Read every value below as a machine-learned estimate of what the stated method would give, not as a calculation or measurement. Some random noise has been added.

If estimated r²SCAN is used for an extra zirconium atom between lattice sites at an interface site in the magnesium/germanium (100) stack (remark: an idealized interface), the resulting bulk-to-interface transfer energy (dopant energy at the best interface site minus that in the semiconductor) is -1.6 eV.
With the estimated HSE functional, the total cluster binding energy for a monovacancy with two Bi and two B substituted in its first shell in diamond cubic elemental silicon (Fd$\bar{3}$m, #227) (remark: all defects neutral) works out to 5.5 eV.
Within the estimated HSE approximation, the binding energy of the complex (isolated defects minus complex) for neutral pair from neutral constituents for a nearest-neighbor Cr_Al–Co_Al pair in AlN takes the value 1.6 eV.
The trapping energy (energy released when the neutral cluster binds one more neutral interstitial) obtained with estimated HSE for the defect in diamond cubic Si (Fd-3m) made by adding an interstitial lithium atom to a complex of one vacancy and one Al on adjoining lattice sites is 1.6 eV.
Estimated HSE binding energy (positive if they attract) (between neutral defects) for the Ag-Cd pair (AgSi–CdSi) in zinc-blende SiGe (alloy with ordered site occupancy): 0.3 eV.
Q: What is the estimated r²SCAN film-substrate work of separation (including relaxation, with the impurity remaining on the surface where it is more stable) for lead (001) bonded to lithium niobate (11-20) with chlorine at an areal density of 7.3 nm^-2 in between (remark: not checked against measurements)? A: about 0.4 J/m^2.
This section concerns a film of iridium (111) on baddeleyite-structured zirconia (111) with 2.0 carbon atoms per square nanometre at the interface (remark: not checked against measurements), whose work of separation after relaxation in estimated r²SCAN is about 0.6 J/m^2.
Modelling titanium nitride (001) on aluminum fluoride (01-12) with 6.2e14 phosphorus atoms per square centimetre where the two meet (remark: this method failed a lab check: a work of adhesion's change between two substrates) with estimated r2SCAN+rVV10, one finds that the relaxed separation work (lower of the values for leaving the impurity on the film or on the substrate) is 0.51 J/m^2.
Estimated r²SCAN relaxed work of adhesion for tin (100) deposited over 3.4e14 hydrogen atoms per square centimetre on W-ended tungsten carbide (0001) (remark: not checked against measurements): about 2.3 J/m^2.
Our estimated HSE estimate of the binding energy (positive if they attract) (between neutral defects) for W on Si's site next to interstitial Pt in diamond cubic Si (Fd-3m) is 1.68 eV.
In this work, the binding energy (positive if they attract) (between neutral defects) for N$_{Ge}$–H$_{i}$ in Ge at the estimated HSE level is about 2.1 eV.
This section concerns yttrium hexaboride (111) coated with silver (111), with phosphorus at 11.5 atoms per nm² at the boundary (remark: this method has passed no lab check, and failed one on pairs that react), whose work of separation in estimated r2SCAN+rVV10 is 0.91 J/m^2.
The estimated HSE prediction for the pair binding energy (neutral defects, positive if bound) of a Cd-on-Al substitution adjacent to a vanadium-on-Al substitution in AlN is 4.8 eV.
The binding energy Eb for neutral pair from neutral constituents (> 0 is attractive) obtained with estimated HSE for Ag at an interstitial site paired with Zn at an interstitial site in cuprite (cuprous oxide) is about 1.58 eV.
The estimated HSE value of the interstitial-to-cluster binding energy for the Li_i defect held at the vacancy-dopant cluster MgV in diamond cubic Si (Fd-3m) (remark: all defects neutral) is 1.43 eV.
If you need the complex binding energy for neutral pair from neutral constituents (positive means attraction) for palladium at a substitutional site complexed with the vanadium interstitial in Ge, estimated HSE gives 2.1 eV.
Our estimated r2SCAN+rVV10 estimate of the interfacial work of separation (both surfaces relaxed, impurity retained by the one that binds it more strongly) for silver (111) deposited over an amount of nitrogen equivalent to 0.86 ML on W-ended tungsten carbide (0001) (remark: this method has passed no lab check, and failed one on pairs that react) is about 2.1 J/m^2.
